Surrogate-model predictions

monoclinic HfO2 [P21/c], interstitial C next to interstitial Fe / ML-estimated HSE06 hybrid DFT (remark: shallow levels aren't counted) / transition level above valence band (+5/+4) 2.39 eV
alpha-quartz SiO2, Hf–Se complex (Hf_Si–Se_O) / ML-predicted HSE06 hybrid DFT (remark: shallow levels aren't counted) / transition level above valence band (+1/0) 2.19 eV
monoclinic ZrO2 [P21/c], C on Zr's site next to N on O's site / surrogate HSE06 hybrid DFT (remark: shallow levels aren't counted) / transition level above valence band (-3/-5) 5.18 eV
monoclinic InGaZnO4 [P2/m], Mg–Ga complex (Mg_Zn–Ga_i), an ordered alloy / estimated HSE06 hybrid DFT (remark: shallow levels aren't counted) / transition level above valence band (+3/+1) 2.6 eV
3C-SiC [F-43m], interstitial Ni next to interstitial O / ML-HSE06 hybrid DFT (remark: shallow levels aren't counted) / transition level above valence band (+2/+1) 0.14 eV
Si-I, Pt–Cu complex (Pt_Si–Cu_i) / ML-predicted HSE06 hybrid DFT (remark: shallow levels aren't counted) / transition level above valence band (+1/0) 0.47 eV
beta-Si3N4, Sn–Sn complex (Sn_Si–Sn_Si) / ML-predicted HSE06 hybrid DFT (remark: shallow levels aren't counted) / transition level above valence band (-2/-4) 4.98 eV
wurtzite AlN [P6_3mc], Ag–vacancy complex (Ag_Al–V_N) / estimated HSE06 hybrid DFT (remark: shallow levels aren't counted) / transition level above valence band (0/-1) 2.19 eV
h-BN [P6_3/mmc], Al–Re complex (Al_B–Re_B) / ML-HSE06 hybrid DFT (remark: shallow levels aren't counted) / transition level above valence band (+2/+1) 1.91 eV
tetragonal HfSiO4 [I4_1/amd], W–Fe complex (W_Hf–Fe_i) / ML-HSE06 hybrid DFT (remark: shallow levels aren't counted) / transition level above valence band (+4/+3) 1.86 eV
monoclinic HfZrO4 [Pc], Be–vacancy complex (Be_Zr–V_Hf), an ordered alloy / estimated HSE06 hybrid DFT (remark: shallow levels aren't counted) / transition level above valence band (-4/-6) 2.43 eV
zinc-blende ZnS [F-43m], As on S's site next to a vacancy of S / ML-estimated HSE06 hybrid DFT (remark: shallow levels aren't counted) / transition level above valence band (+1/-1) 1.93 eV